# Learned estimates of DFT results for real and hypothetical materials (not first-principles results)

S2O5 (space group P21/c) by ML-r2SCAN, of the electrons alone, at long wavelengths => refractive index 1.602